Surrogate-model predictions

compound	symmetry	case	method	result
4H-carborundum	#186	Sb_Si-C_i pair	estimated HSE06	pairing energy (positive means attraction) for (Sb_Si-C_i)^{-1} from Sb_Si^{+1} + C_i^{-2} 1.08 eV
wurtzite gallium mononitride	-	O_N-Li_i pair	ML-predicted HSE06	pairing energy (positive means attraction) for (O_N-Li_i)^{+2} from O_N^{+1} + Li_i^{+1} -0.55 eV